Within ML-r2SCAN+rVV10 with HSE06 band edges, substitutional Li on the Zn site in monoclinic Al<sub>2</sub>ZnS<sub>4</sub> [Cc, no. 9] (optimal growth conditions for forming the defect) (remark: further charges may be stable) is found to have a defect formation energy E^f for a mid-gap Fermi level of 0.02 eV. tetragonal ordered CdTe<sub>0.25</sub>Se<sub>0.75</sub>(110) surface [I-42m, no. 121] (from the bulk band edges) was studied in ML-r²SCAN, where its VBM depth below vacuum equals 5.84 eV.